crystalline Ga on amorphous Al2O3 by ML-r2SCAN (remark: a learned potential made the glass; this method failed a lab check) => effective work function 4.0 eV